Estimated by a model fitted to DFT

formula & method & remark & ideal work of separation [J/m2] \\
\hline
MgMoN2 (0001) (P63/mmc) on top of boron nitride (0001) (P63/mmc) & surrogate r2SCAN+rVV10 & - & 0.6 \\
Ir4Si5 (100) (P21/m) on top of zirconium (10-10) (P63/mmc) & surrogate r2SCAN+rVV10 & - & 4.01 \\
silicon ditelluride (0001) (P-3m1) on top of yttrium disilicate (110) (C2/m) & surrogate r2SCAN+rVV10 & this method failed a lab check: work of separation & 0.41 \\
silver selenate (011) (Fddd) on top of beryllium sulfide (110) (F-43m) & surrogate r2SCAN+rVV10 & - & 1.1 \\
RbHoSe2 (10-11) (R-3m) on top of magnesium germanium nitride (100) (Pna21) & surrogate r2SCAN+rVV10 & - & 0.79 \\
Pbam Bi2Al4O9(001) on Fm-3m TbN(100) & surrogate r2SCAN+rVV10 & - & 0.98 \\
Pm-3n Mo3Si(110) on P2/c ZnWO4(010) & surrogate r2SCAN+rVV10 & this method failed a lab check: work of separation & 1.72 \\
cadmium selenide (11-20) (P63mc) on top of Sr2GeSe4 (010) (Ama2) & surrogate r2SCAN+rVV10 & - & 0.47 \\
Sc5Ge3 (10-10) (P63/mcm) on top of rhenium (0001) (P63/mmc) & surrogate r2SCAN+rVV10 & - & 3.88 \\
Fd-3m HfW2(100) on Pm-3n Mo3Ge(100) & surrogate r2SCAN+rVV10 & - & 5.33 \\
dihafnium sulfide (0001) (P63/mmc) on top of divanadium carbide (111) (Pbcn) & surrogate r2SCAN+rVV10 & - & 4.22 \\
iron palladium (101) (P4/mmm) on top of Ta5B6 (010) (Cmmm) & surrogate r2SCAN+rVV10 & - & 5.02 \\